Task: estimate the ML-r2SCAN with HSE06 band edges result for an antimony dopant on a silicon site in Ca₂TiSnSi₂O₁₀ in P1̄ (remark: further charges may be stable).
Answer: ε(+/0) − E_v 3.86 eV

Task: estimate the ML-HSE06 result for an oxygen dopant on a phosphorus site in FeNiP₃₀ in Pbam (remark: further charges may be stable).
Answer: ε(+/0) − E_v 0.76 eV

Task: estimate the ML-r2SCAN with HSE06 band edges result for Br on O's site in Ga2Ge2O7 in P21/c (remark: further charges may be stable).
Answer: ε(+/0) − E_v 4.07 eV

Q: What does ML-r2SCAN with HSE06 band edges give for Fe on Ta's site in Sr2TaN3 in C2/c (remark: further charges may be stable)?
A: The ε(+/0) − E_v is 0.94 eV.

Task: estimate the ML-DD-RSH-CAM result for the rubidium self-interstitial in Rb₇NaSi₈ in Pa3̄ (remark: further charges may be stable).
Answer: ε(+/0) − E_v 2.69 eV

Task: estimate the ML-r2SCAN+rVV10 with HSE06 band edges result for interstitial Sb in CsSbH2Cl8 in P-1 (remark: further charges may be stable).
Answer: ε(+/0) − E_v 2.06 eV

Q: What does ML-HSE06 give for a molybdenum dopant on a rhenium site in KCa₂ReN₄ in Pmn2₁ (remark: further charges may be stable)?
A: The ε(+/0) − E_v is 0.67 eV.

Task: estimate the ML-HSE06 result for the phosphorus self-interstitial in Be₁₃Si₂P₆ in I4̄3m (remark: further charges may be stable).
Answer: ε(+/0) − E_v 0.52 eV

Task: estimate the ML-HSE06 result for the chlorine self-interstitial in SrSnCl₆ in R3̄ (remark: further charges may be stable).
Answer: ε(+/0) − E_v 1.86 eV

Task: estimate the ML-r2SCAN with HSE06 band edges result for a strontium vacancy in SrWO₄ in I4₁/a (remark: further charges may be stable).
Answer: ε(+/0) − E_v 0.93 eV

Q: What does ML-DD-RSH-CAM give for a sulfur dopant on an arsenic site in TaFeAs in F4̄3m (remark: further charges may be stable)?
A: The ε(+/0) − E_v is 1.51 eV.

Q: What does ML-HSE06 give for a magnesium dopant on a copper site in Tb₃CuSiSe₇ in P6₃ (remark: further charges may be stable; 4f levels left out)?
A: The ε(+/0) − E_v is 2.34 eV.